Estimates for ideal, clean interfaces

cubic SiGe (110) grown on orthorhombic Ag2SO4 (011) by ML-r2SCAN+rVV10 -> W_sep 1.6 J/m²
P4/mmm NbRu(111) on R-3m SrNiF6(11-20) by ML-r2SCAN+rVV10 (remark: this method failed a lab check: work of separation) -> W_sep 4.5 J/m²
rhombohedral RbSmSe2 (0001) grown on rhombohedral NiTiO3 (0001) by ML-r2SCAN+rVV10 -> W_sep 0.7 J/m²
cubic ScAl3 (110) grown on hexagonal Ru (0001) by ML-r2SCAN+rVV10 -> W_sep 3.8 J/m²
P63/mmc Ti(0001) on P-3m1 SrZn2P2(0001) by ML-r2SCAN+rVV10 (remark: this method failed a lab check: work of separation) -> W_sep 2.6 J/m²
cubic CaO (100) grown on cubic Li2Te (111) by ML-r2SCAN+rVV10 -> W_sep 0.6 J/m²
Cu3Au (111) bonded to YAlO3 (001) (orthorhombic perovskite type) by ML-r2SCAN+rVV10 (remark: this method failed a lab check: a work of adhesion's change between two substrates) -> W_sep 1.1 J/m²
orthorhombic Sr3GeO (100) grown on cubic PbS (110) by ML-r2SCAN+rVV10 -> W_sep 1.2 J/m²
tetragonal AuBr (001) grown on tetragonal LaSF (001) by ML-r2SCAN+rVV10 -> W_sep 0.3 J/m²
Zr (0001) bonded to CaCO3 (10−14) (calcite type) by ML-r2SCAN+rVV10 (remark: this method failed a lab check: a work of adhesion's change between two substrates) -> W_sep 1.1 J/m²
tetragonal Nb3Si2 (100) grown on tetragonal TiAl (101) by ML-r2SCAN+rVV10 -> W_sep 3.6 J/m²
cubic ZrMo2 (110) grown on monoclinic ScTaO4 (110) by ML-r2SCAN+rVV10 (remark: this method failed a lab check: work of separation) -> W_sep 2.5 J/m²
rhombohedral CuAlO2 (01-12) grown on cubic YNiSb (100) by ML-r2SCAN+rVV10 -> W_sep 1.1 J/m²
cubic LaRu2 (100) grown on orthorhombic Pd3Te2 (010) by ML-r2SCAN+rVV10 -> W_sep 2.9 J/m²
cubic ZrRu (111) grown on tetragonal CrO2 (101) by ML-r2SCAN+rVV10 -> W_sep 3.9 J/m²
rhombohedral B6As (01-12) grown on monoclinic MnPS3 (001) by ML-r2SCAN+rVV10 -> W_sep 1.1 J/m²